ML-HSE06+SOC predicts that AlP/Ga0.9375Al0.0625As on a (001) AlAs0.5P0.5 substrate (remark: this method failed a lab check) has an Ev(AlP) - Ev(Al0.0625Ga0.9375As) of -1.07 eV.
ML-HSE06+SOC predicts that GaAs0.4375P0.5625/GaAs0.625P0.375 on GaAs0.8125P0.1875(001) (remark: this method failed a lab check) has an Ev(GaAs0.4375P0.5625) - Ev(GaAs0.625P0.375) of -0.06 eV.
ML-HSE06+SOC gives Zn0.125Cd0.625Mg0.25Te/InSb on a (001) CdTe substrate (remark: this method failed a lab check) an Ev(Zn0.125Cd0.625Mg0.25Te) - Ev(InSb) of -0.84 eV.
ML-HSE06+SOC predicts that GaP0.25Sb0.75/InN on GaSb(001) (remark: this method failed a lab check) has an Ev(GaP0.25Sb0.75) - Ev(InN) of 0.70 eV.